Surrogate-model predictions

ML-estimated HSE06 predicts that In on Hf's site next to a vacancy of O in HfO2 (Pca21) (remark: shallow levels aren't counted) has a (2+/+) double donor level below the conduction band of 5.74 eV.